Estimated by a model fitted to DFT

C (Fd-3m), Li_i interstitial next to interstitial sodium; ML-estimated HSE06; complex binding energy with E_F at the valence band's top: -0.59 eV
GaAs (F-43m), migration of interstitial tungsten, zinc-blende, charge +1; estimated r2SCAN; activation energy for migration: 1.07 eV
zinc-blende ZnS (F-43m), interstitial F and one C atom in an interstitial position on neighbouring sites; ML-estimated HSE06; pair binding energy at total charge 0: 1.35 eV
silicon, P-on-Si substitution immediately neighbouring C at a site normally held by Si; ML-HSE06; binding energy for E_F pinned at the conduction band's bottom: 0.17 eV